Surrogate-model predictions

Crystal & Space group & System & Functional & Result \\
\hline
HfO2 & - & Y interstitial in the +3 charge state, polar orthorhombic & estimated HSE06 & migration energy 2.55 eV \\
4H-SiC & P63mc & nearest-neighbor pair of sulfur substituting for silicon and a boron atom occupying a silicon site & ML-HSE06 & binding energy (positive if they attract) (between neutral defects) 2.77 eV \\